Estimates, from a fitted model

Columns: ML-estimated band gap [eV]; ML-estimated enthalpy of formation ΔH_f [eV per atom]; ML-estimated bulk modulus B [GPa]
KAsS$_{3}$, 2.37, -0.61, 15
P0.25Mg0.75, 1.19, -0.45, 48
CaGeAg2O4, 2.32, -1.66, 90
HfSr$_{2}$ZrN$_{4}$, 1.57, -1.62, 160
Cs2AgSb0.25Bi0.75Br6, 2.14, -1.25, 23
InAl$_{0.6}$Ga$_{0.4}$Cu$_{2}$Te$_{4}$, 1.29, -0.38, 48
Sr$_{3}$NbO$_{5}$Cl$_{2}$, 3.85, -3.09, 60
Ag6P0.92N0.08S5Br, 1.91, -0.25, 45